{"compound": "ThLiKBr6", "space_group": "#163", "system": "at 300 K", "method": "ML-r2SCAN+rVV10", "isotopically pure lattice thermal conductivity [W/m-K]": 0.5}
{"compound": "K3TcO4", "space_group": "Pmn21", "system": "at 300 K", "method": "ML-r²SCAN", "isotopically pure lattice thermal conductivity [W/m-K]": 1.0}
{"compound": "Ac2Si2S7", "space_group": "#2", "system": "at 300 K", "method": "ML-r²SCAN", "isotopically pure lattice thermal conductivity [W/m-K]": 0.9}
{"compound": "barium molybdate(VI)", "space_group": "#12", "system": "at 300 K", "method": "ML-r2SCAN+U", "isotopically pure lattice thermal conductivity [W/m-K]": 1.0}
{"compound": "SrSiN2", "space_group": "#64", "method": "ML-r²SCAN", "Tr(κ_L)/3 of the isotopically pure material at 300 K (BTE, r2SCAN functional) [W/m-K]": 7}
{"compound": "CsHf6O11N", "space_group": "C2/c", "system": "at 300 K", "method": "ML-r²SCAN", "isotopically pure lattice thermal conductivity [W/m-K]": 4}
{"compound": "SnTiS3", "space_group": "#62", "system": "temperature: 300", "method": "ML-r2SCAN+rVV10", "Tr(κ_L)/3 of the isotopically pure material at 300 K (BTE, r2SCAN functional) [W/m-K]": 1.6}
{"compound": "CaMgCd7Te9", "space_group": "Pm", "method": "ML-r²SCAN", "Tr(κ_L)/3 of the isotopically pure material at 300 K (BTE, r2SCAN functional) [W/m-K]": 1.9}
{"compound": "MgSiO3", "space_group": "Fddd", "method": "ML-r²SCAN", "Tr(κ_L)/3 of the isotopically pure material at 300 K (BTE, r2SCAN functional) [W/m-K]": 9}
{"compound": "MoWSe2S2", "space_group": "#187", "method": "ML-r²SCAN", "Tr(κ_L)/3 of the isotopically pure material at 300 K (BTE, r2SCAN functional) [W/m-K]": 67}
{"compound": "As3CrO6", "space_group": "#148", "system": "at 300 K", "method": "ML-r2SCAN+U", "isotopically pure lattice thermal conductivity [W/m-K]": 4}
{"compound": "Hg2ZnMgS4", "space_group": "#12", "system": "at 300 K", "method": "ML-r2SCAN+rVV10", "isotopically pure lattice thermal conductivity [W/m-K]": 1.3}
{"compound": "C15H14N2O", "space_group": "P-1", "method": "ML-r²SCAN", "Tr(κ_L)/3 of the isotopically pure material at 300 K (BTE, r2SCAN functional) [W/m-K]": 1.7}
{"compound": "Bi2Ba3", "space_group": "#148", "system": "at 300 K", "method": "ML-r2SCAN+rVV10", "isotopically pure lattice thermal conductivity [W/m-K]": 0.7}
{"compound": "PoS2", "space_group": "#164", "system": "temperature: 300", "method": "ML-r2SCAN+rVV10", "Tr(κ_L)/3 of the isotopically pure material at 300 K (BTE, r2SCAN functional) [W/m-K]": 5}
{"compound": "NpCuBaSe3", "space_group": "#11", "system": "at 300 K", "method": "ML-r2SCAN+rVV10", "isotopically pure lattice thermal conductivity [W/m-K]": 2.0}
{"compound": "SmLaS2Te", "space_group": "#156", "system": "temperature: 300", "method": "ML-r²SCAN", "Tr(κ_L)/3 of the isotopically pure material at 300 K (BTE, r2SCAN functional) [W/m-K]": 3}
{"compound": "copper trifluoride", "space_group": "#167", "system": "at 300 K", "method": "ML-r²SCAN", "isotopically pure lattice thermal conductivity [W/m-K]": 17}
{"compound": "CoMgF6", "space_group": "#148", "system": "at 300 K", "method": "ML-r2SCAN+U", "isotopically pure lattice thermal conductivity [W/m-K]": 8}
{"compound": "ZnMg2F6", "space_group": "#136", "system": "at 300 K", "method": "ML-r2SCAN+U", "isotopically pure lattice thermal conductivity [W/m-K]": 10}
{"compound": "Al16C8TeS7", "space_group": "#82", "system": "at 300 K", "method": "ML-r²SCAN", "isotopically pure lattice thermal conductivity [W/m-K]": 32}
{"compound": "gallium monotelluride", "space_group": "#160", "method": "ML-r2SCAN+D4", "Tr(κ_L)/3 of the isotopically pure material at 300 K (BTE, r2SCAN functional) [W/m-K]": 12}
{"compound": "AgYSSe", "space_group": "#35", "system": "at 300 K", "method": "ML-r2SCAN+rVV10", "isotopically pure lattice thermal conductivity [W/m-K]": 1.4}
{"compound": "Cs2ZrSe3", "space_group": "Cmcm", "system": "at 300 K", "method": "ML-r2SCAN+rVV10", "isotopically pure lattice thermal conductivity [W/m-K]": 0.6}
{"compound": "CuCaBaO3", "space_group": "#1", "system": "at 300 K", "method": "ML-r2SCAN+U", "isotopically pure lattice thermal conductivity [W/m-K]": 4}
{"compound": "VAg3Se2S2", "space_group": "#35", "system": "at 300 K", "method": "ML-r2SCAN+rVV10", "isotopically pure lattice thermal conductivity [W/m-K]": 1.1}
{"compound": "Ti3Cs2Cl8", "space_group": "#12", "system": "at 300 K", "method": "ML-r2SCAN+U", "isotopically pure lattice thermal conductivity [W/m-K]": 1.0}
{"compound": "NiZrB2O6", "space_group": "#148", "system": "at 300 K", "method": "ML-r2SCAN+U", "isotopically pure lattice thermal conductivity [W/m-K]": 11}
{"compound": "Ti2CaAsPO10", "space_group": "#14", "system": "at 300 K", "method": "ML-r2SCAN+U", "isotopically pure lattice thermal conductivity [W/m-K]": 2.7}
{"compound": "GaIn(NO4)2", "space_group": "I-4m2", "system": "at 300 K", "method": "ML-r²SCAN", "isotopically pure lattice thermal conductivity [W/m-K]": 2.4}
{"compound": "Mg4SSe3", "space_group": "#160", "method": "ML-r2SCAN+rVV10", "Tr(κ_L)/3 of the isotopically pure material at 300 K (BTE, r2SCAN functional) [W/m-K]": 18}
{"compound": "WHgTi4O12", "space_group": "#2", "method": "ML-r²SCAN", "Tr(κ_L)/3 of the isotopically pure material at 300 K (BTE, r2SCAN functional) [W/m-K]": 2.3}